Estimates for ideal, clean interfaces

Pt(001)/WSi-terminated W$_5$Si$_3$(110) was studied in surrogate r²SCAN+rVV10 (remark: this method has passed no lab check, and failed one on pairs that react), where its ideal work of separation equals 5.38 J/m².
CuPd(110) on Ta-ended TaN(0001) (tungsten carbide structure) was studied in surrogate r²SCAN+rVV10 (remark: this method has passed no lab check, and failed one on pairs that react), where its ideal work of separation equals 5 J/m².
Within surrogate r²SCAN+rVV10, P6$_3$/mmc Co(10$\bar{1}$0) covered by P6$_3$/mmc ZrNi$_3$(10$\bar{1}$0) is found to have an ideal work of separation of 4.12 J/m².
Within surrogate r²SCAN+rVV10, In(101)/LiTaO$_3$(10$\bar{1}$0) (remark: this method failed a lab check: a work of adhesion's change between two substrates) is found to have an ideal work of separation of 0.44 J/m².
Cmcm LaRh(111) on Fm-3m PaAs(100) was studied in surrogate r²SCAN+rVV10, where its ideal work of separation equals 2.23 J/m².
Within surrogate r²SCAN+rVV10, Ia$\bar{3}$ Dy$_2$O$_3$(110) covered by Pnma Ca$_2$Si(011) is found to have an ideal work of separation of 1.37 J/m².
Pm-3m TbMg(100) on Aem2 Ta3S2(010) was studied in surrogate r²SCAN+rVV10, where its ideal work of separation equals 2.15 J/m².
Pm-3n V3Sb(110) on P-3m1 PtTe2(0001) was studied in surrogate r²SCAN+rVV10, where its ideal work of separation equals 3.07 J/m².
Within surrogate r²SCAN+rVV10, Zn(0001)/C54-type TiSi$_2$(010) (remark: this method has passed no lab check, and failed one on pairs that react) is found to have an ideal work of separation of 2.03 J/m².
TiAl(101) on GeO2(110) (rutile structure) was studied in surrogate r²SCAN+rVV10 (remark: this method failed a lab check: a work of adhesion's change between two substrates), where its ideal work of separation equals 2.21 J/m².
Within surrogate r²SCAN+rVV10, P6/mmm ThNi$_2$(0001) covered by P6$_3$/mmc WB$_2$(0001) is found to have an ideal work of separation of 5.19 J/m².
P4/mmm NbIr(101) covered by Fm$\bar{3}$m Fe$_3$Si(100) was studied in surrogate r²SCAN+rVV10, where its ideal work of separation equals 4.18 J/m².
P$\bar{3}$m1 CaO$_2$H$_2$(0001) covered by Fm$\bar{3}$m KF(100) was studied in surrogate r²SCAN+rVV10, where its ideal work of separation equals 0.38 J/m².
Pbam Ti$_9$Se$_2$(010) covered by C2/m TaAs$_2$(20$\bar{1}$) was studied in surrogate r²SCAN+rVV10, where its ideal work of separation equals 2.38 J/m².
Within surrogate r²SCAN+rVV10, I$\bar{4}$2d CdSnP$_2$(110) covered by I$\bar{4}$3m Li$_3$NbO$_4$(110) is found to have an ideal work of separation of 0.64 J/m².
Mo(110) on BN(0001) (layered boron nitride structure) was studied in surrogate r²SCAN+rVV10 (remark: this method failed its lab check), where its ideal work of separation equals 1.04 J/m².
Pt(001)/CoO-terminated PtCoO$_2$(01$\bar{1}$1) was studied in surrogate r²SCAN+rVV10 (remark: this method has passed no lab check, and failed one on pairs that react), where its ideal work of separation equals 2.87 J/m².
R$\bar{3}$c Ga$_2$O$_3$(10$\bar{1}$1) covered by R$\bar{3}$m Bi(01$\bar{1}$2) was studied in surrogate r²SCAN+rVV10 (remark: this method failed a lab check: work of separation), where its ideal work of separation equals 0.65 J/m².
Within surrogate r²SCAN+rVV10, Fm-3m Rh(100) on R3m KBrO3(11-20) (remark: this method failed a lab check: work of separation) is found to have an ideal work of separation of 1.32 J/m².
Within surrogate r²SCAN+rVV10, P4/mmm FeNi(001) covered by Cmcm Pd$_3$Te$_2$(010) is found to have an ideal work of separation of 2.82 J/m².
Pm$\bar{3}$m YPt$_3$(111) covered by P4/mmm TiAl(101) was studied in surrogate r²SCAN+rVV10, where its ideal work of separation equals 4.34 J/m².
Within surrogate r²SCAN+rVV10, Cmcm NiB(010) covered by P6$_3$/mmc Ti$_3$Al(10$\bar{1}$0) is found to have an ideal work of separation of 4.06 J/m².
Within surrogate r²SCAN+rVV10, Im$\bar{3}$m V(100) covered by Im$\bar{3}$m W(111) is found to have an ideal work of separation of 5.38 J/m².
Within surrogate r²SCAN+rVV10, Fm$\bar{3}$m Au(110) covered by P6$_3$/mmc Ru$_2$B$_3$(10$\bar{1}$0) is found to have an ideal work of separation of 3.1 J/m².